La3Pt4Sb4 (Immm) was studied in ML-r2SCAN, where its T_Debye equals 198 K.
Within ML-r2SCAN, Cs₃CaH₅ (Immm) is found to have a T_Debye of 181 K.
Within ML-r2SCAN, Ba₃O (P6₃22) is found to have a T_Debye of 117 K.
Within ML-r2SCAN, Mg6VSiN7 (P-1) is found to have a T_Debye of 789 K.
Within ML-r2SCAN, Zr₃Ru₇ (C2/m) is found to have a T_Debye of 386 K.
Within ML-r2SCAN, CaRhPdSb₂ (P4/nmm) is found to have a T_Debye of 185 K.
Within ML-r2SCAN, Mg2BNbN4 (Pmn21) is found to have a T_Debye of 661 K.
Within ML-r2SCAN+rVV10, InBiTe (Cm) is found to have a T_Debye of 133 K.
Within ML-r2SCAN+U, LaGa₂BiB₄O₁₂ (C2/m) is found to have a T_Debye of 493 K.
Within ML-r2SCAN+rVV10, AgGe₂SbTe₄ (R3̄m) is found to have a T_Debye of 214 K.
NaFeCr₄Se₄S₄ (F4̄3m) was studied in ML-r2SCAN, where its T_Debye equals 308 K.
BaMn₂Y₆O₁₂ (P6̄) was studied in ML-r2SCAN, where its T_Debye equals 476 K.
Y₈TeAs₃Se₄ (R3̄m) was studied in ML-r2SCAN, where its T_Debye equals 329 K.
Zr₂CoNi (Amm2) was studied in ML-r2SCAN, where its T_Debye equals 272 K.
Within ML-r2SCAN+U, GaS5(PO4)6 (P1) is found to have a T_Debye of 331 K.
Sr₃Fe₂VGe₉ (P3̄m1) was studied in ML-r2SCAN+U, where its T_Debye equals 331 K.